Surrogate-model predictions

Fm-3m Cu(110) on C2/m CoGe(100) by surrogate r²SCAN+rVV10 => work of interfacial separation 3.63 J/m^2
P6/mmm ThIr₅ (112̄1)/P6₃/m Nb₃Se₄ (101̄0) interface by surrogate r²SCAN+rVV10 => work of interfacial separation 2.31 J/m^2
Pnma Co₂Si (001)/P4₁32 Ta₃Al₂C (100) interface by surrogate r²SCAN+rVV10 => work of interfacial separation 4.22 J/m^2
Fm-3m Al(100) on Pm-3m BaMoO3(110) by surrogate r²SCAN+rVV10 => work of interfacial separation 1.49 J/m^2